Within ML-DFT-HSE06, Y2Pt6Si (C2/m) is found to have a predicted band gap of 0.0 eV. In4AlAs5 (R3m) was studied in ML-HSEsol, where its predicted band gap equals 0.7 eV.